A fitted model's guesses for real and hypothetical materials (not first-principles results).

| Crystal | Space group | Case | Theory | Remark | Result |
|---|---|---|---|---|---|
| amorphous Si85B15 oxynitride with 81% N | - | - | ML-r2SCAN+rVV10 | a learned potential made the glass | density (d) 2.86 g/cm3 |
| orthorhombic Mo2MnAl2B2 | Cmmm | - | ML-r2SCAN meta-GGA | - | formation energy per atom -0.42 eV atom⁻¹ |
| rhombohedral Li6CrO6 | R-3m | - | ML-r2SCAN meta-GGA | - | low-frequency dielectric constant 15.0 |
| rhombohedral C14H14Se2 | R3m | - | ML-r2SCAN+rVV10 | - | formation energy per atom 0.03 eV atom⁻¹ |
| rhombohedral Sr3GdAl8 | R3m | (11-20) face | ML-r2SCAN+rVV10 | - | workfunction 3.67 eV |
| monoclinic TaV2O6 | Cm | - | ML-r2SCAN+U | - | mh 9.3 m_0 |
| amorphous SiO2/HfO2 with a dipole layer of Y oxide (10.9×10¹⁴ cations/cm²) | - | - | ML-r2SCAN meta-GGA | a learned potential made the glass; this method failed a lab check; the HfO2 is largely crystalline | threshold-voltage change (ΔVTH) -0.389 V |
| YGa2 on AlN(000-1) | - | - | ML-r2SCAN with HSE06 band edges | this method failed a lab check | n-SBH 2.34 eV |